# Surrogate-model predictions for real and hypothetical materials (not calculations)

ML-r2SCAN meta-GGA gives ScMgRhSn in F4̄3m, #216 (at 300 K) a median group velocity of heat-carrying phonons of 2.54 km/s. ML-r2SCAN+rVV10 gives BaCdSe₂ in Pna2₁, #33 (at 300 K) a median group velocity of heat-carrying phonons of 1.32 km/s. ML-r2SCAN meta-GGA predicts that Na4Al3Ge3O12F in P21/m (at 300 K) has a median group velocity of heat-carrying phonons of 3.15 km/s. ML-r2SCAN+rVV10 predicts that Li2Ba6Sb5HO in I4/mcm (at 300 K) has a median group velocity of heat-carrying phonons of 1.74 km/s. ML-r2SCAN+rVV10 gives CsHoGeS₄ in P2₁2₁2₁, #19 (at 300 K) a median group velocity of heat-carrying phonons of 1.63 km/s. ML-r2SCAN+rVV10 gives BaMgAsF in P312, #149 (at 300 K) a median group velocity of heat-carrying phonons of 2.15 km/s. ML-r2SCAN+rVV10 gives SrZnSe₂ in Pnma, #62 (at 300 K) a median group velocity of heat-carrying phonons of 1.70 km/s. ML-r2SCAN meta-GGA predicts that Zn₄Be₃Ge₃O₁₃ in P4̄3n, #218 (at 300 K) has a median group velocity of heat-carrying phonons of 3.41 km/s.